Estimates for ideal, clean interfaces

Formula, Theory, Remark, Result
Pnma sodium magnesium fluoride (010) covered by P63/mmc niobium gallium carbide (0001), estimated r²SCAN+rVV10, this method failed a lab check: work of separation, work of separation (WoS) 0.9 J m⁻²
bismuth oxide (010) covered by iron(110), estimated r²SCAN+rVV10, this method failed a lab check: a work of adhesion's change between two substrates, interfacial cleavage energy 1.3 J m⁻²